At the ML-r²SCAN level, Ti4CoMo (P6_3/mmc) shows a room-temperature resistivity of 114 μΩ-cm.